Estimates for ideal, clean interfaces

Pnma NiGe(001) grown on I41/a SrWO4(112) by ML-r²SCAN+rVV10 (remark: this method failed a lab check: work of separation) => work of interfacial separation 0.58 J/m^2
Pm-3m YbPd(110) on Fm-3m Co2MnSi(110) by ML-r²SCAN+rVV10 => work of interfacial separation 2.73 J/m^2
Bi2O3(010) (bismite structure) covered by Ni(111) by ML-r²SCAN+rVV10 (remark: this method failed a lab check: a work of adhesion's change between two substrates) => work of separation (WoS) 1.26 J/m^2
Pm-3m HoTl(110) on I4/mmm Ba4Sb2O(101) by ML-r²SCAN+rVV10 (remark: this method failed a lab check: work of separation) => work of interfacial separation 1.01 J/m^2